Within ML-r²SCAN+rVV10 with HSE06 band edges, a film of ZnTe(100) (F4̄3m) on HfO₂(100) (P4₂/nmc) is found to have a valence band offset ΔEv (positive if lower in the substrate) of 3.51 eV.
a film of MoTe₂(0001) (P6₃/mmc) on CuInO₂(011̄2) (R3̄m) was studied in ML-r²SCAN+rVV10 with HSE06 band edges, where its valence band offset ΔEv (positive if lower in the substrate) equals 0.26 eV.
Within ML-r²SCAN+rVV10 with HSE06 band edges, a film of SrTe(100) (Fm3̄m) on Tb₂O₂Te(102) (I4/mmm), lattice match 2 (remark: 4f levels left out) is found to have a valence band offset ΔEv (positive if lower in the substrate) of -0.27 eV.
Within ML-r²SCAN+rVV10 with HSE06 band edges, a film of ZnGeAs₂(100) (I4̄2d) on Y₆WO₁₂(112̄0) (R3̄) is found to have a valence band offset ΔEv (positive if lower in the substrate) of 2.92 eV.
a film of CsF(100) (Fm3̄m) on Si(111) (Fd3̄m) was studied in ML-r²SCAN+rVV10 with HSE06 band edges, where its valence band offset ΔEv (positive if lower in the substrate) equals -3.66 eV.
Within ML-r²SCAN+rVV10 with HSE06 band edges, a film of MoO₃(100) (Pnma) on ZnSe(111)A (F4̄3m), lattice match 2 is found to have a valence band offset ΔEv (positive if lower in the substrate) of -2.65 eV.
Within ML-r²SCAN+rVV10 with HSE06 band edges, a film of CsAu(110) (Pm3̄m) on ZnSe(110) (F4̄3m) is found to have a valence band offset ΔEv (positive if lower in the substrate) of 0.68 eV.
a film of Si₃N₄(101̄0) (P6₃/m) on CsO(010) (Immm) was studied in ML-r²SCAN+rVV10 with HSE06 band edges, where its valence band offset ΔEv (positive if lower in the substrate) equals -1.31 eV.
I-42d SiO2(001) on P-4m2 AlGaAs2(100) [zincblende (110)], fit 2 was studied in ML-r²SCAN+rVV10 with HSE06 band edges, where its valence band offset ΔEv (positive if lower in the substrate) equals -4.16 eV.
R-3m YOF(0001) on I-42d CuInSe2(110) was studied in ML-r²SCAN+rVV10 with HSE06 band edges, where its valence band offset ΔEv (positive if lower in the substrate) equals -2.80 eV.
Within ML-r²SCAN+rVV10 with HSE06 band edges, a film of RbBr(100) (Fm3̄m) on ZnS(0001)A (P6₃mc) [4H polytype] is found to have a valence band offset ΔEv (positive if lower in the substrate) of -0.60 eV.
R-3m AgScO2(01-12) on P-3m1 SnSe2(0001) was studied in ML-r²SCAN+rVV10 with HSE06 band edges, where its valence band offset ΔEv (positive if lower in the substrate) equals 0.17 eV.
a film of PbCl₂(100) (Pnma) on Pb₃O₄(100) (Pbam) was studied in ML-r²SCAN+rVV10 with HSE06 band edges, where its valence band offset ΔEv (positive if lower in the substrate) equals -0.64 eV.
Within ML-r²SCAN+rVV10 with HSE06 band edges, a film of SrF₂(111) (Fm3̄m) on SrMg₂N₂(0001) (P3̄m1), lattice match 2 is found to have a valence band offset ΔEv (positive if lower in the substrate) of -6.19 eV.
a film of Cs₂GeF₆(111) (Fm3̄m) on RbDyO₂(101̄4) (R3̄m) was studied in ML-r²SCAN+rVV10 with HSE06 band edges (remark: 4f levels left out), where its valence band offset ΔEv (positive if lower in the substrate) equals -5.27 eV.
Within ML-r²SCAN+rVV10 with HSE06 band edges, a film of HgCdTe₂(001) (P4̄m2) [zincblende (100)] on Ga₂O₃(100) (C2/m) is found to have a valence band offset ΔEv (positive if lower in the substrate) of 2.99 eV.
Within ML-r²SCAN+rVV10 with HSE06 band edges, a film of InS(010) (Pnnm) on KHoS₂(0001) (R3̄m) (remark: 4f levels left out) is found to have a valence band offset ΔEv (positive if lower in the substrate) of -1.73 eV.
a film of BaAgSb(101̄0) (P6₃/mmc) on BiVO₄(111̄) (C2/c) was studied in ML-r²SCAN+rVV10 with HSE06 band edges, where its valence band offset ΔEv (positive if lower in the substrate) equals 3.21 eV.
a film of MoS₂(0001) (P6₃/mmc) on LiO(0001) (P6₃/mmc) was studied in ML-r²SCAN+rVV10 with HSE06 band edges, where its valence band offset ΔEv (positive if lower in the substrate) equals -0.04 eV.
Within ML-r²SCAN+rVV10 with HSE06 band edges, C2221 Y3TaO7(110) on F-43m TmNiSb(100) (remark: 4f levels left out) is found to have a valence band offset ΔEv (positive if lower in the substrate) of -4.07 eV.
Fddd Sc2Se3(001) on Fm-3m CaO(100) was studied in ML-r²SCAN+rVV10 with HSE06 band edges, where its valence band offset ΔEv (positive if lower in the substrate) equals 1.86 eV.
Within ML-r²SCAN+rVV10 with HSE06 band edges, Pca21 ZrO2(100) on I4/mmm Ca2ZnN2(001) is found to have a valence band offset ΔEv (positive if lower in the substrate) of -3.25 eV.
a film of CdTe(110) (F4̄3m) on ZnSe(100) (F4̄3m) was studied in ML-r²SCAN+rVV10 with HSE06 band edges, where its valence band offset ΔEv (positive if lower in the substrate) equals 0.40 eV.
a film of KO(111) (Cmce) on CdO(100) (Fm3̄m) was studied in ML-r²SCAN+rVV10 with HSE06 band edges, where its valence band offset ΔEv (positive if lower in the substrate) equals 0.55 eV.
a film of Si(100) (Fd3̄m) on Ca₄P₂O(001) (I4/mmm) was studied in ML-r²SCAN+rVV10 with HSE06 band edges, where its valence band offset ΔEv (positive if lower in the substrate) equals 0.97 eV.
a film of CdF₂(110) (Fm3̄m) on BaSe(100) (Fm3̄m) was studied in ML-r²SCAN+rVV10 with HSE06 band edges, where its valence band offset ΔEv (positive if lower in the substrate) equals -3.91 eV.
a film of BP(110) (F4̄3m) on InSe(0001) (P6̄m2) was studied in ML-r²SCAN+rVV10 with HSE06 band edges, where its valence band offset ΔEv (positive if lower in the substrate) equals -0.29 eV.
Cmc21 Ag2GeS3(010) on Fm-3m ScN(100) was studied in ML-r²SCAN+rVV10 with HSE06 band edges, where its valence band offset ΔEv (positive if lower in the substrate) equals -0.26 eV.
a film of GeTe(112̄0) (R3m) on BP(110) (F4̄3m) was studied in ML-r²SCAN+rVV10 with HSE06 band edges, where its valence band offset ΔEv (positive if lower in the substrate) equals 0.59 eV.
a film of ZrO₂(100) (P4₂/nmc) on ZnGeN₂(010) (Pna2₁) was studied in ML-r²SCAN+rVV10 with HSE06 band edges, where its valence band offset ΔEv (positive if lower in the substrate) equals -1.85 eV.
P63/mmc MoS2(0001) on F-43m GaN(100) was studied in ML-r²SCAN+rVV10 with HSE06 band edges, where its valence band offset ΔEv (positive if lower in the substrate) equals 0.90 eV.
F-43m AgI(110) on F-43m GaAs(100) was studied in ML-r²SCAN+rVV10 with HSE06 band edges, where its valence band offset ΔEv (positive if lower in the substrate) equals -0.64 eV.